Estimated by a model fitted to DFT

Task: estimate the estimated r2SCAN+rVV10 result for bcc Nb(110) on rhombohedral La4Ti3O12(0001) (remark: this method failed a lab check: work of separation).
Answer: work of separation 1.51 J/m²

Q: What does estimated r2SCAN+rVV10 give for hexagonal Pd2Si(10-10) on hexagonal YGa2(0001)?
A: The work of separation is 3.33 J/m².

Task: estimate the estimated r2SCAN+rVV10 result for the interface between Cd(0001) and Ta-terminated tungsten carbide-type TaN(10−11) (remark: this method has passed no lab check, and failed one on pairs that react).
Answer: work of separation 2.43 J/m²

Q: What does estimated r2SCAN+rVV10 give for MAX-phase V2GaC(0001) on rhombohedral RbNdS2(10-14) (remark: this method failed a lab check: work of separation)?
A: The work of separation is 1.52 J/m².

Q: What does estimated r2SCAN+rVV10 give for orthorhombic Mo2C(111) on hexagonal Co(0001)?
A: The work of separation is 3.79 J/m².

Q: What does estimated r2SCAN+rVV10 give for Pnma BaCu2S2(100) on Fm-3m CdF2(110)?
A: The work of separation is 1.46 J/m².

Task: estimate the estimated r2SCAN+rVV10 result for β-Mo2N(101) on cubic Ca(100).
Answer: work of separation 2.64 J/m²

Task: estimate the estimated r2SCAN+rVV10 result for tetragonal CdZnTe2(100) [zincblende (110)] on cubic ZnAl2O4(100).
Answer: work of separation 0.91 J/m²

Q: What does estimated r2SCAN+rVV10 give for hexagonal ZrNi3(0001) on cubic C(111) (remark: this method failed a lab check: work of separation)?
A: The work of separation is 4.99 J/m².

Task: estimate the estimated r2SCAN+rVV10 result for Ir(111) on Si-ended CoSi(111) (FeSi structure) (remark: this method has passed no lab check, and failed one on pairs that react).
Answer: work of separation 4.1 J/m²

Task: estimate the estimated r2SCAN+rVV10 result for hexagonal ScB2(0001) on orthorhombic AuSn4(010).
Answer: work of separation 2.53 J/m²

Task: estimate the estimated r2SCAN+rVV10 result for Im-3m Na(100) on P63mc CuI(10-10) (remark: this method failed a lab check: work of separation).
Answer: work of separation 0.56 J/m²

Task: estimate the estimated r2SCAN+rVV10 result for tetragonal TiH2(101) on L12 CuAu3(111).
Answer: work of separation 2.08 J/m²

Task: estimate the estimated r2SCAN+rVV10 result for P21/m Ir4Si5(001) on Fm-3m TiN(100).
Answer: work of separation 2.13 J/m²

Task: estimate the estimated r2SCAN+rVV10 result for orthorhombic YSi(001) on trigonal HfS2(0001) (remark: this method failed a lab check: work of separation).
Answer: work of separation 0.93 J/m²

Task: estimate the estimated r2SCAN+rVV10 result for trigonal V6C5(0001) on rhombohedral Bi4Se3(0001).
Answer: work of separation 1.61 J/m²

Q: What does estimated r2SCAN+rVV10 give for P21/c LaVO4(001) on Fm-3m TbN(100)?
A: The work of separation is 1.28 J/m².

Q: What does estimated r2SCAN+rVV10 give for cubic GaSb(110) on rhombohedral ZnTiO3(10-14)?
A: The work of separation is 0.47 J/m².

Q: What does estimated r2SCAN+rVV10 give for tetragonal Zr3Te(110) on tetragonal CaHCl(001) (remark: this method failed a lab check: work of separation)?
A: The work of separation is 0.58 J/m².

Q: What does estimated r2SCAN+rVV10 give for the interface between CuPd(110) and ScB2(10−11) (remark: this method has passed no lab check, and failed one on pairs that react)?
A: The work of separation is 3.44 J/m².

Q: What does estimated r2SCAN+rVV10 give for cubic Ir(100) on trigonal AgScSe2(10-12) (remark: this method failed a lab check: work of separation)?
A: The work of separation is 2.35 J/m².

Task: estimate the estimated r2SCAN+rVV10 result for W(110) on NaCl(110) (rock salt structure) (remark: this method failed a lab check: a work of adhesion's change between two substrates).
Answer: work of separation 0.64 J/m²

Task: estimate the estimated r2SCAN+rVV10 result for Im-3m Ir3Ge7(100) on Im-3m Li(110).
Answer: work of separation 2.23 J/m²

Q: What does estimated r2SCAN+rVV10 give for α-Al(111) on monoclinic HfZrO4(10-2) [ferroelectric hafnia (210)] (remark: this method failed a lab check: work of separation)?
A: The work of separation is 1.25 J/m².